Surrogate-model predictions

Calculations on Im-3m Na(110) on Cmc21 MoP2(010) with surrogate r²SCAN+rVV10 yield a work of separation of 1.4 J/m².
With surrogate r²SCAN+rVV10, we obtain for MoSi<sub>2</sub>(001) on top of NbAs(001) a work of separation of 4.34 J/m².
With surrogate r²SCAN+rVV10, we obtain for P6/mmm YSi2(11-20) on P4132 Ta3Al2C(110) a work of separation of 2.87 J/m².
With surrogate r²SCAN+rVV10, we obtain for Im-3m W(100) on P63mc BeO(11-20) (remark: this method failed a lab check: work of separation) a work of separation of 2.29 J/m².
With surrogate r²SCAN+rVV10, we obtain for PaAs(100) on top of cubic CdS(110) (remark: this method failed a lab check: work of separation) a work of separation of 1.17 J/m².
With surrogate r²SCAN+rVV10, we obtain for the interface between Au(001) and NbC(110) (remark: this method has passed no lab check, and failed one on pairs that react) a work of separation of 2.86 J/m².
With surrogate r²SCAN+rVV10, we obtain for LaRh<sub>2</sub>(100) on top of AlP(110) (remark: this method failed a lab check: work of separation) a work of separation of 2.2 J/m².
Calculations on Mg(10-10) on top of ThTe(110) with surrogate r²SCAN+rVV10 yield a work of separation of 1.32 J/m².
With surrogate r²SCAN+rVV10, we obtain for Pnma MoGe2(101) on I4/mmm TiAl3(101) a work of separation of 3.02 J/m².
With surrogate r²SCAN+rVV10, we obtain for FeNi<sub>3</sub>(100) on top of TiAl<sub>3</sub>(001) a work of separation of 4.86 J/m².
With surrogate r²SCAN+rVV10, we obtain for the interface between Ni(001) and HfN(110) (remark: this method has passed no lab check, and failed one on pairs that react) a work of separation of 4.02 J/m².
With surrogate r²SCAN+rVV10, we obtain for Au(100) on top of ZrRu(111) a work of separation of 3.34 J/m².
With surrogate r²SCAN+rVV10, we obtain for FeP<sub>2</sub>(001) on top of PtF<sub>4</sub>(110) a work of separation of 1.85 J/m².
With surrogate r²SCAN+rVV10, we obtain for BaCu<sub>2</sub>O<sub>2</sub>(100) on top of Bi<sub>2</sub>Te<sub>3</sub>(0001) a work of separation of 0.55 J/m².
Calculations on P63/mmc Os(0001) on Pnma SrV2O6(100) with surrogate r²SCAN+rVV10 (remark: this method failed a lab check: work of separation) yield a work of separation of 0.9 J/m².
With surrogate r²SCAN+rVV10, we obtain for Mg(10-11) on top of Ru<sub>7</sub>B<sub>3</sub>(10-10) a work of separation of 3.5 J/m².
With surrogate r²SCAN+rVV10, we obtain for Fe(110) on PbF2(110) (fluorite structure) (remark: this method failed a lab check: a work of adhesion's change between two substrates) a work of separation of 1.01 J/m².
With surrogate r²SCAN+rVV10, we obtain for P-6m2 TaN(11-20) on P-3m1 BaMg2As2(0001) (remark: this method failed a lab check: work of separation) a work of separation of 2.01 J/m².
Calculations on Ca(001) on Ni2Si(101) (Co2Si structure) with surrogate r²SCAN+rVV10 (remark: this method has passed no lab check, and failed one on pairs that react) yield a work of separation of 2.46 J/m².
With surrogate r²SCAN+rVV10, we obtain for Cs<sub>2</sub>O(0001) on top of GaS(0001) a work of separation of 0.31 J/m².
Calculations on P21/c MoO2(100) on Pm-3m LaMg(110) with surrogate r²SCAN+rVV10 yield a work of separation of 2.53 J/m².
With surrogate r²SCAN+rVV10, we obtain for Ti<sub>2</sub>C(111) on top of K<sub>3</sub>Bi(10-10) (remark: this method failed a lab check: work of separation) a work of separation of 1.05 J/m².
Calculations on Ta(111) on top of AlB<sub>2</sub>(10-11) with surrogate r²SCAN+rVV10 yield a work of separation of 4.47 J/m².
Calculations on MoB(001) on top of BeF<sub>2</sub>(10-11) with surrogate r²SCAN+rVV10 (remark: this method failed a lab check: work of separation) yield a work of separation of 0.75 J/m².